Approximate values: calculated results with some random noise added.

Entry for the H-O pair (H$_\text{i}$–O$_\text{i}$) in bixbyite indium(III) oxide (Ia$\bar{3}$): approximate DFT-HSE06 metastable (0/1+) CTL below the CBM = about 0.44 eV.
We consider a rhombohedral GaGeTe(0001)/orthorhombic La$_{2}$TiO$_{5}$(001) heterostructure, for which the approximate r²SCAN+rVV10 with HSE06 band edges E$_{v}$(GaGeTe) - E$_{v}$(La$_{2}$TiO$_{5}$) is 1.67 eV.
Approximate DFT-r2SCAN minimum energy found with respect to the nearest pair for charge -3 and defect–defect distance 5.07 Å for the P-vacancy pair (P$_\text{Te}$–V$_\text{Zn}$) in zinc telluride (remark: P_Te–v_Zn can rearrange into a lower defect): about -0.5 eV.
Result for sample 13 of silicon contacted by amorphous Ti$_{0.50}$Si$_{0.50}$ with the Si atom at site 4 of plane 1 (adjacent to 3 Ti and 3 Si) replaced by B, approximate r²SCAN (Ansatz, unrelaxed) level, change in n-type Schottky barrier height: 0.0 eV.
System: the In$_{0.5}$Al$_{0.5}$P/In$_{0.5}$Ga$_{0.5}$P(001) heterojunction with an interfacial H interstitial (1.55×10¹⁴ per cm²); functional: approximate DFT-r2SCAN; dopant energy in bulk In$_{0.5}$Al$_{0.5}$P relative to bulk In$_{0.5}$Ga$_{0.5}$P: about 0.03 eV.
As for diffusion of the Ni$_\text{Mg}$-V$_\text{Mg}$ complex in magnesia (q=-2, unpaired electrons: 2), the highest solute-jump saddle-point energy E$_{sp}$ with approximate DFT-HSE06 comes out at 2.27 eV.
Our approximate DFT-HSE06 estimate of the ΔE$_{m}$ ([0 0 1] direction) for Zn$_\text{i}$ diffusion in stannic oxide (P4$_{2}$/mnm, rutile, q=+2) (remark: The lowest form's or the saddle's largest moves, in the smaller cell and then in HSE06, add up to over 0.8 Å, so HSE06's value is less sure) is about 0.1 eV.
Result for the Sr-Sr pair (Sr$_\text{Hf}$–Sr$_\text{Hf}$) in monoclinic hafnia (remark: the host may rearrange around Sr_Hf–Sr_Hf(-2)), approximate PBE0 level, (4-/2-) CTL above the VBM: 2.74 eV.
The approximate DFT-HSE06 result for the E$_{b}$ ((C$_\text{Al}$-La$_\text{Al}$)′′′′′ from C$_\text{Al}$′′′ + La$_\text{Al}^{×}$ + 2 e⁻, positive means attraction) of the C-La pair (C$_\text{Al}$–La$_\text{Al}$) in α-aluminum oxide (remark: C_Al–La_Al(-5) can rearrange into a lower defect; C_Al–La_Al(-5) has rearranged away from the named sites; the host may rearrange around C_Al–La_Al(-5); C_Al–La_Al(-5) may not be converged; the host may rearrange around C_Al(-3)) is 3.62 eV.
When S on P's site next to a vacancy of In in zinc-blende InP (F-43m) (remark: S_P–v_In can rearrange into a lower defect) is treated with approximate DFT-HSE06, the (1-/0) CTL above the VBM is 0.49 eV.
In this work, the E$_{b}$ ((Ge$_\text{Al}$-V$_\text{Al}$)$^{•}$ from Ge$_\text{Al}^{•}$ + V$_\text{Al}^{×}$, positive means attraction) for the Ge-vacancy pair (Ge$_\text{Al}$–V$_\text{Al}$) in α-aluminum oxide (remark: Ge_Al–v_Al can rearrange into a lower defect; v_Al can rearrange into a lower defect) at the approximate PBE0 level is about 0.8 eV.
The approximate DFT-HSE06 data give the (1+/2+) CTL below the CBM for Zn on Al's site next to Zn on Al's site in alpha-Al2O3 (R-3c) as about 8.1 eV.
With approximate DFT-r2SCAN, the segregation energy from bulk Ge for the Li interstitial at the interface between Ge and the Si(001) substrate (1.69×10¹⁴ per cm²) is about -0.1 eV.
The approximate DFT-HSE06 (1+/2+) CTL above the VBM for the F-vacancy pair (F$_\text{O}$–V$_\text{Ti}$) in anatase titania (I4$_{1}$/amd) (remark: the host may rearrange around F_O–v_Ti(+2); the host may rearrange around F_O–v_Ti(+1)) is about 0.97 eV.
Approximate r²SCAN+rVV10 with HSE06 band edges puts the E$_{v}$(HfSe$_{2}$) - E$_{v}$(MoSTe) for 1L-MoSTe/1L-HfSe$_{2}$ (remark: unreliable, as it has next to no gap; this method failed a lab check: barrier for holes) at about -0.61 eV.
The predicted solute–vacancy pair binding energy (negative = repulsive) for diffusion of the Ge$_\text{Rh}$-V$_\text{Rh}$ complex in rhodium metal, using approximate DFT-r2SCAN, is about 0.17 eV.
Note that the approximate DFT-HSE06 E$_{b}$ (n-type limit, E$_{F}$ = E$_{c}$, positive means attraction) for the Mg-vacancy pair (Mg$_\text{Al}$–V$_\text{Al}$) in aluminum nitride (remark: Mg_Al–v_Al(-4) may not be converged; Mg_Al–v_Al can rearrange into a lower defect; v_Al can rearrange into a lower defect) is about -0.87 eV.
Approximate r²SCAN+rVV10 with HSE06 band edges puts the E$_{v}$(BiOBr) - E$_{v}$(LaOCl) for 1L-LaOCl/1L-BiOBr (remark: this method failed a lab check: barrier for holes) at about -0.1 eV.
